Calculated results with some random noise added

According to approximate HSE06, Hf on the Ga sublattice in the first coordination shell of one C atom in place of a host O atom in β-Ga2O3 (remark: the host may rearrange around C_O–Hf_Ga(+3); the host may rearrange around C_O(+2)) has a binding energy of the complex formed via C_O(+2) + Hf_Ga(+1) → C_O–Hf_Ga(+3) of -1.39 eV. At the approximate HSE06 level, Mg substituting for Zr next to Ga substituting for Zr in monoclinic ZrO2 (remark: the host may rearrange around Ga_Zr–Mg_Zr(0)) shows a binding energy, neutral complex from neutral partners of 1.19 eV. According to approximate HSE06, the Ca_Al-Ga_Al pair in alpha-Al2O3 (R-3c) has a binding energy of the 0 complex of -0.21 eV. According to approximate HSE06, a complex of substitutional fluorine on the oxygen sublattice and a missing beryllium atom in wurtzite BeO has a binding energy, neutral complex from neutral partners of 8.53 eV. According to approximate HSE06, an Ag atom occupying a Zn site next to Na on the Zn site in wurtzite ZnO (P63mc) (remark: a level of Na_Zn may be missing) has a pair binding energy for a Fermi level at the valence band's top of 0.55 eV. According to approximate HSE06, C on Ga's site next to F on N's site in wurtzite GaN (P63mc) has a binding energy (positive if they attract) (C_Ga(+1) + F_N(+2) → C_Ga–F_N(+3)) of 1.7 eV. According to approximate HSE06, the nearest-neighbour pair of the C monovacancy and the O-on-C substitution in 4H-SiC (P63mc) has an energy released by the reaction O_C(0) + v_C(0) → O_C–v_C(0) of 2.55 eV. According to approximate HSE06, Ta at a site normally held by Hf immediately neighbouring a single Y atom replacing Hf in HfZrO4 (Pc) (an ordered alloy) (remark: some electrons of Ta_Hf–Y_Hf(-5) may be the host's own; Ta_Hf–Y_Hf(-5) may not be converged; some electrons of Ta_Hf(-4) may be the host's own) has a pair binding energy at total charge -5 of -0.74 eV.